Surrogate-model predictions

Formula  Space group  System  Method  Remark  Result
hafnium oxide (HfO₂)  No. 29  Cd–H complex (Cd_Hf–Hᵢ)  ML-HSE06 hybrid DFT  shallow levels aren't counted  transition level above valence band (-1/-3) 4.45 eV
monoclinic Ga₂O₃  -  Ba–Na complex (Ba_Ga–Naᵢ)  surrogate HSE06 hybrid DFT  shallow levels aren't counted  transition level above valence band (+1/0) 0.95 eV